Estimated by a model fitted to DFT

formula & system & functional & result \\
\hline
4H-SiC & complex formed by substitutional Ga on the Si site and a Mn interstitial & ML-HSE & pair binding energy (Ga$_{\mathrm{Si}}$′ + Mn$_{\mathrm{i}}^{••}$ → (Ga$_{\mathrm{Si}}$–Mn$_{\mathrm{i}}$)$^{•}$, positive = bound) 1.41 eV \\
Si & complex formed by a substitutional Ag impurity and a N interstitial & ML-predicted HSE & pair binding energy (Ag$_{\mathrm{Si}}$′ + N$_{\mathrm{i}}^{×}$ → (Ag$_{\mathrm{Si}}$–N$_{\mathrm{i}}$)′, positive = bound) 1.47 eV \\